Estimates, from a fitted model

Columns: ML-estimated band-gap energy [electronvolts]; ML-estimated volume per atom [Å^3]; ML-estimated Debye θ [K]; ML-estimated bulk modulus [GPa]
Zn0.999Mg0.001O: 3.28 12.1 426 142
NaMg4O12Sb3: 4.38 10.9 578 148
GaCdClO2: 3.69 15.7 295 78
MoWS3.95Se0.05: 1.99 17.8 285 55
Dy2K2As2Se9 (Pnma, #62): 1.64 28 182 24.8
Ti2Ba3S5F4: 1.81 20 293 49.3
PtBi4Tl2Cs2Br18: 1.94 35 109 14.9
ZrCs2I4Br2: 2.39 41 113 11.6
KSr2Nb3O10: 3.36 14.2 436 99
Cd0.97Mg0.03CO3 (R-3c, #167): 4.85 11.3 398 99
Ga0.9Hg0.1Sb0.96Te0.04: 0.58 29 243 56
ZnSn0.8Ge0.2O3: 3.79 11.2 489 180
Ga2Ag2GeSe6: 1.96 24 202 40.2
Ba2Hg0.75Cd0.25S5: 2.45 27 203 37.3
Na0.3Rb0.7AsSe2: 1.86 30 157 16.6
Er9Rb4Te18: 1.02 35 154 32.3